Surrogate-model predictions

surrogate r2SCAN+rVV10 run on Pmc2_1 AlInN2(010) [wurtzite (10-10)]/C2/c BiVO4(010) interface finished: work of separation W_sep = 1.44 J m-2